Estimated by a model fitted to DFT

Fm-3m Ni(100) with a Pbam Ti9Se2(010) overlayer / ML-predicted r²SCAN+rVV10 / interface separation energy: 3.9 J/m^2
Pnma Cr3C(010) on P63/mmc Zr2InN(0001) / ML-predicted r²SCAN+rVV10 / interface separation energy: 4.9 J/m^2
R-3m RbTmO2(10-14) with a Fm-3m LiI(111) overlayer / ML-predicted r²SCAN+rVV10 / interface separation energy: 0.7 J/m^2
I-4 Cu2ZnGeTe4(001) with a Pm-3m VTc(100) overlayer / ML-predicted r²SCAN+rVV10 (remark: this method failed a lab check: work of separation) / interface separation energy: 3 J/m^2
F-43m BP(111)A with a P-62m Pd2Si(0001) overlayer / ML-predicted r²SCAN+rVV10 (remark: this method failed a lab check: work of separation) / interface separation energy: 2.6 J/m^2
Fm-3m Rh2P(111) with an Im-3m V(110) overlayer / ML-predicted r²SCAN+rVV10 / interface separation energy: 4.2 J/m^2
Pnma SrZrO3(010) with an I4/mmm Ba2ZrO4(001) overlayer / ML-predicted r²SCAN+rVV10 / interface separation energy: 2.6 J/m^2
Ibam Na3AgO2(110) with a Pm-3m KMgH3(110) overlayer / ML-predicted r²SCAN+rVV10 / interface separation energy: 0.7 J/m^2
Pm-3m SrTiO3(100) with a R3m MoS2(0001) overlayer / ML-predicted r²SCAN+rVV10 / interface separation energy: 0.5 J/m^2
P4132 Ta3Al2C(100) with a Cmcm Nb2B3(010) overlayer / ML-predicted r²SCAN+rVV10 / interface separation energy: 5.1 J/m^2
R-3 CaPdF6(01-12) with a Fm-3m VN(100) overlayer / ML-predicted r²SCAN+rVV10 (remark: this method failed a lab check: work of separation) / interface separation energy: 2.8 J/m^2
F-43m CdSe(110) with an I-43m Pd16S7(110) overlayer / ML-predicted r²SCAN+rVV10 (remark: this method failed a lab check: work of separation) / interface separation energy: 1.3 J/m^2
P63/mmc Nd(0001) with a P63/mmc PdTe(0001) overlayer / ML-predicted r²SCAN+rVV10 / interface separation energy: 2.9 J/m^2
P63/mmc TaS2(0001) on Pbca PdS2(001) / ML-predicted r²SCAN+rVV10 (remark: this method failed a lab check: work of separation) / interface separation energy: 0.4 J/m^2
P-1 CaGe2O5(100) with a Pnma NdBO3(101) overlayer / ML-predicted r²SCAN+rVV10 / interface separation energy: 1.1 J/m^2
Pm-3m VRh3(100) with an Im-3m K(100) overlayer / ML-predicted r²SCAN+rVV10 / interface separation energy: 1.3 J/m^2